{"formula": "BiRu", "sg": "Pbca", "case": "(100) slab", "xc": "an ML model of the study of adsorption in HSE06+D4 (starting from r²SCAN's structures)", "E_ads(H) from HSE06+D4 [eV]": -0.3}